## InxGa1−xP (x = 0.5625)/InxGa1−xAs (x = 0.375) heterostructure on Zn0.3125Mg0.6875S(001)
ML-HSE06 with spin–orbit coupling results
remark: this method failed a lab check
electron barrier from the first layer into the second: -0.42 eV